To the reader: each result here is what a machine-learned model estimates the named functional would give, not a calculation or measurement. Some random noise has been added.

Question: For interstitial N at the Ge(001) face beneath a layer of Sc (remark: an idealized interface), what is the interface segregation energy (lowest-energy interface site minus semiconductor bulk site) in ML-r2SCAN? Answer: about -3.4 eV.
If you need the interfacial work of separation (both surfaces relaxed, impurity retained by the one that binds it more strongly) for a film of Cu(111) on rock salt-type TiN(110) with Zr at a coverage of 0.42 ML at the interface (remark: not checked against measurements), ML-r2SCAN gives 3.2 J/m2.
For a single Mg atom replacing Si in the interfacial region of Cu/Si(001) (remark: an idealized interface), ML-r2SCAN gives the segregation energy (final minus initial energy as the dopant leaves the semiconductor interior for the best interface site) as about -2.2 eV.
For a system consisting of Bi substituting for Si at the Si(110) face beneath a layer of Hf4CuSi4 (relaxed from COD 7213544) (remark: an idealized interface), the ML-r2SCAN interface segregation energy is -1.7 eV.
For the Sb(0001)/monazite-type LaPO4(010) stack with Al at 6.2 atoms per nm² between the layers (remark: not checked against measurements), ML-r2SCAN gives the relaxed separation work as about 0.16 J/m².
Turning to Zr on a host lattice site next to the Co_i defect in Ge (Fd-3m), the ML-HSE06 neutral-pair binding energy (positive when the pair is more stable than its separate neutral parts) amounts to 1.67 eV.
The short answer is that the ML-HSE06 neutral-pair binding energy for an extra Zr atom between lattice sites adjacent to the Zn interstitial in fluorite CeO2 is 0.8 eV.
[ML-HSE06] The defect-pair binding energy (all species neutral, positive for attraction) for the nearest-neighbour configuration of the H adatom and a single Pd adatom in monolayer WS2 is about 1.9 eV.
Turning to an interface between Ir and Ge(001) containing C at an interstitial site (remark: an idealized interface), the ML-r2SCAN interfacial segregation energy amounts to about -2.4 eV.
Density functional theory with ML-HSE06 puts the pair dissociation energy (energy needed to split the neutral pair into isolated neutral defects) for the nearest-neighbour pair of the H-on-O substitution and the P_O substitutional defect in rutile GeO2 at about 0.6 eV.
Modelling the interface between Ca(111) and TaN-ended Ta2N(-12-11) (ε-Fe2N structure) containing 1.12 ML of F (remark: this method has passed no lab check, and failed one on pairs that react) with ML-r2SCAN+rVV10, one finds that the work of separation (relaxed separated slabs minus the joined interface, per unit area, with the impurity on its preferred side) is about 1.7 J/m2.
Applied to a vacancy decorated with three Bi on adjacent substitutional sites in Si (remark: all defects neutral), ML-HSE06 gives the total cluster binding energy as 5.3 eV.
For a system consisting of the Ru(0001)-on-B-ended aluminium diboride-type VB2(0001) interface carrying an amount of O equivalent to 3/4 ML (remark: not checked against measurements), the ML-r2SCAN interfacial work of separation (both surfaces relaxed, impurity retained by the one that binds it more strongly) is about 0.0 J/m2.
Method: ML-HSE06; property: pair stabilization energy (energy saved by combining two neutral defects into a neutral complex); structure: a complex of an extra Hf atom between lattice sites and a single Al interstitial at nearest-neighbour separation in silicon; value: about 1.20 eV.
For the energy of segregation (dopant at the optimal interface site minus dopant in the semiconductor) of As occupying one Si site at the interface that Si(111) forms with La (remark: an idealized interface), ML-r2SCAN yields about -0.78 eV.
Evaluating the best-site segregation energy (interface minus semiconductor interior) for the Cu interstitial at an interface site in the LaGe (relaxed from COD 7222537)/Si(110) stack (remark: an idealized interface) with ML-r2SCAN gives -1.5 eV.
The ML-HSE06 data give the binding energy (neutral pair relative to its separate neutral parts, positive if bound) for the first-neighbour pair formed by Cl at a site normally held by As and the Sb-on-As substitution in zinc-blende BAs as 0.7 eV.
